Estimates, from a fitted model

ML-estimated bulk modulus B [GPa]
FeSbS₃: 38.4
Cr₀.₈V₀.₂: 195
Y2Ge4N6C: 113
ScFe₀.₉₈Co₀.₀₂O₃: 190
ReSnO₄: 208
Zr₂Mo₃Ta: 190
Li₂IrS₃: 65
Fe2BC: 248
Sr0.75Be0.25O: 101
Zn₀.₉₂Be₀.₀₈Te (F4̄3m): 53
Pr2Te2O: 57
Zn₃H₄O₅: 42.5
Tl₂Si₂PbS₈: 24.0
RuLa₀.₉₉Au₀.₀₁: 85
Ga₂GeO₅: 135
PCo6 (P63/mmc): 192